Surrogate-model predictions

formula	theory	remark	work of separation W_sep [J/m2]
cubic Mo3Ga(110)/rhombohedral AlF3(01-12) interface	ML-estimated r2SCAN+rVV10	this method failed a lab check: work of separation	0.8